Task: estimate the ML-r2SCAN+rVV10 result for Y4S3 (R-3m).
Answer: abs. cross section per particle volume (small sphere in water, 700–1350 nm) 5.70 μm²/μm³

Q: What does ML-DFT (r2SCAN) give for NbV4Sc (#216)?
A: The ν is 0.440.